# Output of a DFT surrogate for materials that may not exist (not first-principles results)

ML-r2SCAN meta-GGA run on Co2MnGe2 (space group I4/mmm) finished: abs((N_↑ − N_↓)/(N_↑ + N_↓)) at EF = 0.4 %
ML-r2SCAN meta-GGA run on PdNi2Mg6As3 (space group C2/m) finished: abs((N_↑ − N_↓)/(N_↑ + N_↓)) at EF = 2.7 %